Predictions of a model fitted to DFT for possibly hypothetical materials (not calculations).

GdHTe (P4/nmm) / ML-DFT-r2SCAN / c-axis hole effective mass 0.9 m0